{"compound": "Ir (100) contact to single-layer ZrSe₂", "method": "ML-r2SCAN+rVV10 with HSE06 band edges", "remark": "this method failed a lab check", "electron barrier [eV]": 0.50}
{"compound": "Hf (101̄0) contact to single-layer MoS₂", "method": "ML-r2SCAN+rVV10 with HSE06 band edges", "remark": "this method failed a lab check", "electron barrier [eV]": 0.98}
{"compound": "Ga (010) contact to single-layer MoTe₂", "method": "ML-r2SCAN+rVV10 with HSE06 band edges", "remark": "this method failed a lab check", "electron barrier [eV]": 0.55}
{"compound": "As (0001) contact to single-layer MoSSe (S side down)", "method": "ML-r2SCAN+rVV10 with HSE06 band edges", "remark": "this method failed a lab check", "electron barrier [eV]": 0.17}
{"compound": "monolayer SnSe on Al(100)", "method": "ML-r2SCAN+rVV10 with HSE06 band edges", "remark": "this method failed a lab check", "electron barrier [eV]": 0.70}
{"compound": "IrTe₂ contact to single-layer Sb₂Te₃", "method": "ML-r2SCAN+rVV10 with HSE06 band edges", "remark": "this method failed a lab check", "electron barrier [eV]": 0.23}
{"compound": "monolayer antimonene on Mo(111)", "method": "ML-r2SCAN+rVV10 with HSE06 band edges", "remark": "this method failed a lab check", "electron barrier [eV]": 1.03}
{"compound": "monolayer antimonene on Co(0001)", "method": "ML-r2SCAN+rVV10 with HSE06 band edges", "remark": "this method failed a lab check", "electron barrier [eV]": 0.79}
{"compound": "Tl (0001) contact to single-layer Bi₂Se₃", "method": "ML-r2SCAN+rVV10 with HSE06 band edges", "remark": "this method failed a lab check", "electron barrier [eV]": -0.89}
{"compound": "TiTe₂ contact to single-layer BiOBr", "method": "ML-r2SCAN+rVV10 with HSE06 band edges", "remark": "this method failed a lab check", "electron barrier [eV]": 0.13}
{"compound": "In (001) contact to single-layer WSSe (Se side down)", "method": "ML-r2SCAN+rVV10 with HSE06 band edges", "remark": "this method failed a lab check", "electron barrier [eV]": 0.84}
{"compound": "ZrTe₂ contact to single-layer HfSe₂", "method": "ML-r2SCAN+rVV10 with HSE06 band edges", "remark": "this method failed a lab check", "electron barrier [eV]": 0.31}